Output of a DFT surrogate for possibly hypothetical materials.

Calculations on Ca₂MgBiAs (#36) with ML-r2SCAN+rVV10 (remark: without LO-TO splitting) yield a highest zone-center phonon of 283 cm-1.
With ML-HSE06+SOC, we obtain for In0.875Al0.0625Ga0.0625P/AlAs0.1875P0.8125 on GaP(110) (remark: this method failed a lab check) an electron barrier from the first layer into the second of 0.09 eV.
Calculations on Zr₀.₅₂Al₀.₄₈ metallic glass with ML-DFT-r2SCAN (remark: a learned potential made the glass) yield a formation energy of -0.27 eV/atom.
With ML-DFT-r2SCAN, we obtain for amorphous yttrium aluminum silicon oxynitride (Y₀.₄Al₀.₃₂Si₀.₂₈O₁.₁₉₃N₀.₂₉₈) (remark: a learned potential made the glass) an estimated gap with tail states of 3.54 eV.